Surrogate-model predictions

Task: estimate the ML-HSE06 result for diffusion of the Bi(C)-V(C) complex in 4H-silicon carbide in P6_3mc (net charge 0).
Answer: migration barrier 5.4 eV